Machine-learning estimates, not calculations

Formula, Functional, Remark, Work of separation [J/m²]
V(110) on Si3N4(10−10) (α-silicon nitride structure), surrogate r²SCAN+rVV10, this method failed its lab check, 3.52
AlGaAs2(112) [zincblende (110)] on a trigonal Si3N4(10-10) substrate, surrogate r²SCAN+rVV10, -, 1.79
TaP(001) on a β-Co(111) substrate, surrogate r²SCAN+rVV10, -, 4.46
BeTe(110) on a Cu2CdGeSe4(001) substrate, surrogate r²SCAN+rVV10, -, 0.3
tetragonal MoO2(101) on a Pd4S(100) substrate, surrogate r²SCAN+rVV10, -, 2.35
Pt2Ge3(201) on a PtSb(10-10) substrate, surrogate r²SCAN+rVV10, -, 1.37
Pnnm FeP2(001) on Pca21 ZrO2(210), surrogate r²SCAN+rVV10, -, 1.64
Ta(110) on TiSi2(010) (C49 structure), surrogate r²SCAN+rVV10, "this method has passed no lab check, and failed one on pairs that react", 4.3
SrNbO3(101) on a TaAs(001) substrate, surrogate r²SCAN+rVV10, -, 3.23
LaPd3(111) on a CsAu(110) substrate, surrogate r²SCAN+rVV10, this method failed a lab check: work of separation, 1.15
hexagonal Co(0001) on a Si2N2O(010) substrate, surrogate r²SCAN+rVV10, this method failed a lab check: work of separation, 2.33
Sr(001)/tetragonal zirconia-structured ZrO2(101), surrogate r²SCAN+rVV10, this method failed a lab check: a work of adhesion's change between two substrates, 0.84